Estimates from a network trained on simulations

formula, theory, result
CoSn2(110) with an Al(111) overlayer, ML-r2SCAN+rVV10, Φ(Al) − Φ(CoSn2) -0.32 eV
P63/mmc RhTe(10-10) on P4/mmm CuAu(001), ML-r2SCAN+rVV10, Φ(RhTe) − Φ(CuAu) 0.36 eV
"RhSi(100) with a TiN(100) overlayer, fit 4", ML-r2SCAN+rVV10, Φ(TiN) − Φ(RhSi) -1.76 eV
"ZrSi(001) with an Os(10-10) overlayer, fit 4", ML-r2SCAN+rVV10, Φ(Os) − Φ(ZrSi) 1.60 eV
TiAl3(112) with a Ti3Al(0001) overlayer, ML-r2SCAN+rVV10, Φ(Ti3Al) − Φ(TiAl3) 0.14 eV
C2/m NbTe2(20-1) on Fm-3m TaC(100), ML-r2SCAN+rVV10, Φ(NbTe2) − Φ(TaC) 1.41 eV
"Hf(0001) with a PdAs2(100) overlayer, fit 2", ML-r2SCAN+rVV10, Φ(PdAs2) − Φ(Hf) 0.42 eV
"P6/mmm BaAg5(0001) on Pm-3m SmRh(111), fit 3", ML-r2SCAN+rVV10, Φ(BaAg5) − Φ(SmRh) 0.37 eV
Nb3Si2(110) with a Pd2Si(0001) overlayer, ML-r2SCAN+rVV10, Φ(Pd2Si) − Φ(Nb3Si2) 0.08 eV
R-3m Bi(01-12) on I4/mmm HfH2(101), ML-r2SCAN+rVV10, Φ(Bi) − Φ(HfH2) 0.21 eV
W5Si3(100) with a Co2Si(100) overlayer, ML-r2SCAN+rVV10, Φ(Co2Si) − Φ(W5Si3) -0.30 eV
TiSi(210) with a Pt(111) overlayer, ML-r2SCAN+rVV10, Φ(Pt) − Φ(TiSi) 1.38 eV
Ni(111) with a La10Si8O3(10-10) overlayer, ML-r2SCAN+rVV10, Φ(La10Si8O3) − Φ(Ni) -1.97 eV
NdGa2(0001) with a CrB(010) overlayer, ML-r2SCAN+rVV10, Φ(CrB) − Φ(NdGa2) 0.20 eV
P21/m TaSe3(001) on Pm-3m Ni3Si(110), ML-r2SCAN+rVV10, Φ(TaSe3) − Φ(Ni3Si) 1.08 eV
RuO2(100) with a ZrW2(111) overlayer, ML-r2SCAN+rVV10, Φ(ZrW2) − Φ(RuO2) -1.50 eV
PtTe(0001) with a PrPt2(111) overlayer, ML-r2SCAN+rVV10, Φ(PrPt2) − Φ(PtTe) -1.19 eV
Fd-3m NdPt2(111) on P63/mmc Lu(10-11), ML-r2SCAN+rVV10, Φ(NdPt2) − Φ(Lu) 0.71 eV
CrB(010) with a Pb(100) overlayer, ML-r2SCAN+rVV10, Φ(Pb) − Φ(CrB) -0.38 eV
Fm-3m Co2FeAl(110) on C2/m Pt3Si(11-1), ML-r2SCAN+rVV10, Φ(Co2FeAl) − Φ(Pt3Si) -0.59 eV
NbSe2(0001) with a Pt(111) overlayer, ML-r2SCAN+rVV10, Φ(Pt) − Φ(NbSe2) -0.01 eV
RuO2(100) with a Pt(110) overlayer, ML-r2SCAN+rVV10, Φ(Pt) − Φ(RuO2) -0.37 eV
YNi2(100) with a Pt2B(0001) overlayer, ML-r2SCAN+rVV10, Φ(Pt2B) − Φ(YNi2) 1.78 eV
Fm-3m Cu(110) on Fm-3m TiN(100), ML-r2SCAN+rVV10, Φ(Cu) − Φ(TiN) 1.72 eV